Surrogate-model predictions

1. Fm-3m ThP(100) on P2_1/c MoO2(010): ML-r2SCAN+rVV10 interfacial work of separation 1.8 J m-2
2. Fm-3m TiN(100) on I41md NbAs(001): ML-r2SCAN+rVV10 interfacial work of separation 2.86 J m-2
3. Ir(001) coating on NiGe(111) (MnP structure): ML-r2SCAN+rVV10 (remark: this method has passed no lab check, and failed one on pairs that react) interfacial work of separation 4.33 J m-2
4. Pm-3n V3Sb(110) on P4/mmm TiAlN2(110) [rock salt (100)]: ML-r2SCAN+rVV10 interfacial work of separation 3.53 J m-2
5. Pbcn FeAl3Si2(100) on P2_13 CoSi(100): ML-r2SCAN+rVV10 interfacial work of separation 2.66 J m-2
6. Pnma CsPbBr3(010) on P-4m2 InGaP2(112) [zincblende (110)]: ML-r2SCAN+rVV10 interfacial work of separation 0.52 J m-2
7. Pnma Ni2Ge(001) on Pnma GdAlO3(100): ML-r2SCAN+rVV10 (remark: this method failed a lab check: work of separation) interfacial work of separation 1.99 J m-2
8. P6_222 NbSi2(10-10) on Pm-3m KMgF3(110): ML-r2SCAN+rVV10 (remark: this method failed a lab check: work of separation) interfacial work of separation 0.82 J m-2
9. Pm-3m LaCd(111) on Fm-3m Ca(110): ML-r2SCAN+rVV10 interfacial work of separation 1.42 J m-2
10. P-3m1 Sb2Te(0001) on Pm-3m Po(100): ML-r2SCAN+rVV10 interfacial work of separation 0.44 J m-2
11. I41/amd ThCl4(100) on P-62m CaP(10-10): ML-r2SCAN+rVV10 interfacial work of separation 0.65 J m-2
12. Fd-3m ScNi2(111) on R-3m RbYS2(0001): ML-r2SCAN+rVV10 (remark: this method failed a lab check: work of separation) interfacial work of separation 0.34 J m-2
13. P6_422 TaSi2(0001) on Im-3m Li(100): ML-r2SCAN+rVV10 interfacial work of separation 2.01 J m-2
14. Pm-3n V3Sb(100) on P6_3/mmc Hf(10-10): ML-r2SCAN+rVV10 interfacial work of separation 4.22 J m-2
15. I-4 Zr3Te(110) on Fm-3m Li2O(111): ML-r2SCAN+rVV10 (remark: this method failed a lab check: work of separation) interfacial work of separation 1.44 J m-2
16. P63/mmc Ti3Al(10-10) on Fm-3m Al(111): ML-r2SCAN+rVV10 interfacial work of separation 3.27 J m-2
17. I4/m Zr5Te4(110) on Pnma ZrPtGe(100): ML-r2SCAN+rVV10 interfacial work of separation 2.24 J m-2
18. P4/mmm FeNi(001) on Cmce Ta3I7(001): ML-r2SCAN+rVV10 (remark: this method failed a lab check: work of separation) interfacial work of separation 0.39 J m-2
19. Fm-3m Al(100) on P6_222 NbGe2(10-11): ML-r2SCAN+rVV10 interfacial work of separation 2.46 J m-2
20. Im-3m Fe(110) on Fd-3m NdPt2(110): ML-r2SCAN+rVV10 interfacial work of separation 3.33 J m-2
21. Pm-3m VRh3(100) on P4/mmm CoPt(100): ML-r2SCAN+rVV10 interfacial work of separation 5.31 J m-2
22. Im-3m Nb(110) on P2_1/c Ca3WO6(001): ML-r2SCAN+rVV10 (remark: this method failed a lab check: work of separation) interfacial work of separation 2 J m-2
23. Pnnm Zr2Se(100) on P4_2/nmc HfO2(100): ML-r2SCAN+rVV10 (remark: this method failed a lab check: work of separation) interfacial work of separation 1.41 J m-2
24. Fm-3m LaH2(110) on Pnma CaSnO3(100): ML-r2SCAN+rVV10 (remark: this method failed a lab check: work of separation) interfacial work of separation 2.49 J m-2